Machine-learning estimates, not calculations

| crystal | theory | remark | ideal work of separation [J/m²] |
|---|---|---|---|
| MoSi2(001)/hexagonal CdSe(11-20) stack | ML-r2SCAN+rVV10 | this method failed a lab check: work of separation | 0.93 |
| Ti2InN(10-10)/Ti2AlN(10-10) stack | ML-r2SCAN+rVV10 | - | 4.04 |
| Ru5Si3(100)/BaSb2O6(10-11) stack | ML-r2SCAN+rVV10 | this method failed a lab check: work of separation | 2.05 |
| Ca2ZnN2(110)/ZnO(10-10) stack | ML-r2SCAN+rVV10 | - | 1.52 |
| KHoS2(10-14)/K2O(111) stack | ML-r2SCAN+rVV10 | - | 0.57 |
| Pd2B(010)/RhTe(10-10) stack | ML-r2SCAN+rVV10 | - | 1.52 |
| Sc2S3(001)/ZnGeP2(110) stack | ML-r2SCAN+rVV10 | - | 1.2 |
| VIr3(110)/AuSn(10-11) stack | ML-r2SCAN+rVV10 | - | 3.43 |
| Pd7Se2(001)/hexagonal GaN(11-20) stack | ML-r2SCAN+rVV10 | this method failed a lab check: work of separation | 1.8 |
| β-W(110)/Al(111) stack | ML-r2SCAN+rVV10 | - | 4.23 |
| HoTe(100)/InOF(011) stack | ML-r2SCAN+rVV10 | this method failed a lab check: work of separation | 1.79 |
| MoC(10-10)/Au2O3(010) stack | ML-r2SCAN+rVV10 | this method failed a lab check: work of separation | 2.96 |
| Ti2AlC(0001)/rhombohedral LaAlO3(11-20) stack | ML-r2SCAN+rVV10 | this method failed a lab check: work of separation | 2.46 |
| β-W(111)/Sc2Si2O7(010) stack | ML-r2SCAN+rVV10 | this method failed a lab check: work of separation | 2.22 |
| Pm-3m FeCo(110) on P3221 SiO2(01-11) | ML-r2SCAN+rVV10 | this method failed a lab check: work of separation | 2.02 |
| interface between Nb(110) and LaInO3(001) | ML-r2SCAN+rVV10 | this method failed a lab check: a work of adhesion's change between two substrates | 3.57 |
| Ni3C(11-23)/Tc(0001) stack | ML-r2SCAN+rVV10 | - | 4.82 |
| Nb3Au(110)/V3B4(001) stack | ML-r2SCAN+rVV10 | - | 5.16 |
| PtSb(10-11)/KPrTe2(0001) stack | ML-r2SCAN+rVV10 | this method failed a lab check: work of separation | 0.48 |
| P63/mmc PtSb(10-10) on Pca21 CoAsS(120) | ML-r2SCAN+rVV10 | this method failed a lab check: work of separation | 0.93 |
| Nb3Te(111)/LiTl(111) stack | ML-r2SCAN+rVV10 | - | 2.07 |
| cubic CdSe(100)/CsAu(100) stack | ML-r2SCAN+rVV10 | - | 1.24 |
| SnO2(110)/K2PtCl6(110) stack | ML-r2SCAN+rVV10 | - | 0.42 |
| CoGe2(110)/hexagonal MoS2(0001) stack | ML-r2SCAN+rVV10 | this method failed a lab check: work of separation | 0.82 |